Machine-learning estimates, not calculations

* monoclinic HfO2 (P21/c), Sn on Hf's site next to Te on O's site: ML-HSE06 hybrid DFT (remark: shallow levels aren't counted) transition level above valence band (+6/+4) 0.84 eV